ML estimates for possibly hypothetical materials.

ML-r2SCAN predicts that PmAgSb2 (space group No. 129) has a mean sound speed of 2.30 km/s.